ML-r2SCAN+rVV10 with HSE06 band edges predicts that a S antisite on the Tb site in Tb4Te3S3 (Pmc21, #26) (in the growth that favours it most) (remark: further charges may be stable) has a formation energy with Fermi level in mid gap of 2.58 eV. ML-r2SCAN+rVV10 with HSE06 band edges gives Li incorporated on the Sr sublattice in GaSr2SiAs (P21/m, #11) (in the growth that favours it most) (remark: further charges may be stable) a formation energy with Fermi level in mid gap of 1.53 eV.